{"compound": "wurtz-stannite Cu2CdSiSe4", "system": "Li replacing Cd", "method": "ML-HSE06 hybrid DFT", "remark": "further charges may be stable", "transition level above valence band (0/-1) [eV]": 0.1}
{"compound": "ZrS3", "space_group": "P21/m, No. 11", "system": "N replacing S", "method": "ML-HSE06 hybrid DFT", "remark": "further charges may be stable", "transition level above valence band (0/-1) [eV]": 1.2}
{"compound": "Ca2HfO4", "space_group": "Pbam, No. 55", "system": "Zn replacing O", "method": "ML-HSE06 hybrid DFT", "remark": "further charges may be stable", "transition level above valence band (0/-1) [eV]": 4.4}
{"compound": "AuInTe2", "space_group": "Pccm, No. 49", "system": "missing Au atom", "method": "ML-HSE06 hybrid DFT", "remark": "further charges may be stable", "transition level above valence band (0/-1) [eV]": 0.2}